Estimated by a model fitted to DFT

crystal	space group	case	functional	remark	result
m-HfO2	-	Sc replacing Hf adjacent to Te replacing O	ML-predicted HSE06	-	binding energy (Fermi level at the host's own trapped hole's level, energy released on pairing) 1.78 eV
3C-SiC	F-43m	Ge replacing Si adjacent to a Si vacancy	estimated HSE06	-	binding energy (Ge_Si⁰ + V_Si⁺¹ -> (Ge_Si–V_Si)⁺¹, energy released on pairing) -0.03 eV
InGaZnO4	P2/m	Sn replacing In adjacent to Zr replacing In, long-range-ordered alloy	ML-predicted HSE06	-	binding energy (E_F at the CBM, energy released on pairing) -0.27 eV
c-Si	-	I on a lattice site adjacent to Pt on a lattice site	ML-HSE06	-	binding energy (I_Si⁺³ + Pt_Si⁰ -> (I_Si–Pt_Si)⁺³, energy released on pairing) 1.13 eV
monoclinic ZrO2	-	Ba replacing Zr adjacent to the C interstitial	ML-predicted HSE06	shallow levels aren't counted	(-2/-3) charge transition level above the VBM 4.09 eV
zinc-blende SiGe	F-43m	Bi on Ge's site next to a vacancy of Si, an ordered alloy	ML-predicted HSE06	-	binding energy (Bi_Ge⁺¹ + V_Si⁻¹ -> (Bi_Ge–V_Si)⁰, energy released on pairing) 1.28 eV
alpha-quartz GeO2	-	Mn replacing Ge adjacent to the Co interstitial	surrogate HSE06	shallow levels aren't counted	(+2/+1) charge transition level above the VBM 1.88 eV
α-Al2O3	R-3c	Zn on Al's site next to interstitial C	surrogate HSE06	shallow levels aren't counted	(+3/+1) charge transition level below the CBM 5.42 eV
HfZrO4	Pc	Sb replacing Hf adjacent to Ta replacing Hf, long-range-ordered alloy	ML-predicted HSE06	-	binding energy (Sb_Hf⁺¹ + Ta_Hf⁺¹ -> (Sb_Hf–Ta_Hf)⁺², energy released on pairing) 0 eV
cubic diamond (C)	-	As on a lattice site adjacent to Ti on a lattice site	estimated HSE06	-	binding energy (As_C⁺¹ + Ti_C⁰ -> (As_C–Ti_C)⁺¹, energy released on pairing) -1.03 eV
wurtzite AlN	P63mc	Ca replacing Al adjacent to Re replacing Al	ML-estimated HSE06	-	binding energy (Ca_Al⁻¹ + Re_Al⁰ -> (Ca_Al–Re_Al)⁻¹, energy released on pairing) 0.23 eV
La2O3	P-3m1	Co migration by the interstitial mechanism, hexagonal, charge +3	ML-predicted HSE06	-	migration barrier 1.37 eV
2H-MoS2	P63/mmc	Cl on S's site next to F on S's site	ML-predicted HSE06	-	binding energy (Cl_S⁰ + F_S⁰ -> (Cl_S–F_S)⁰, energy released on pairing) 0.49 eV
bixbyite In2O3	Ia-3	P on In's site next to a vacancy of In	estimated HSE06	-	binding energy (neutral pair from neutral constituents, energy released on pairing) 3.11 eV
anatase (TiO2)	-	N replacing O adjacent to P replacing Ti	surrogate HSE06	shallow levels aren't counted	(+8/+6) charge transition level above the VBM 1.2 eV
rocksalt MgO	-	Be interstitial adjacent to the N interstitial	estimated HSE06	-	binding energy (Be_i⁺² + N_i⁺² -> (Be_i–N_i)⁺⁴, energy released on pairing) -1.18 eV
2H-WSe2	-	Cd replacing W adjacent to the F interstitial	ML-HSE06	-	binding energy (Cd_W⁰ + F_i⁻¹ + h⁺ -> (Cd_W–F_i)⁰, energy released on pairing) 0.52 eV
β-Si3N4	P63/m	Cd replacing Si adjacent to Li replacing Si	estimated HSE06	-	binding energy (Cd_Si⁰ + Li_Si⁰ -> (Cd_Si–Li_Si)⁰, energy released on pairing) 1.54 eV